These calculated values have been blurred a little, so none is exact

formula & symmetry & system & functional & remark & binding energy, neutral complex from neutral partners [eV] \\
\hline
monoclinic HfO2 & P21/c & Ba occupying one Hf site directly beside the Nb-on-Hf substitution & approximate HSE06 & the host may rearrange around Ba_Hf(0) & 3.18 \\